Machine-learning estimates, not calculations

ML-estimated r²SCAN+rVV10 gives C2/m MgV₂O₆(101̄) covered by Fd3̄m Si(110) a work of separation W_sep of 1.57 J m⁻².
ML-estimated r²SCAN+rVV10 gives I4̄2d CuAlTe₂(103) covered by Fm3̄m Cu(110) (remark: this method failed a lab check: work of separation) a work of separation W_sep of 1.73 J m⁻².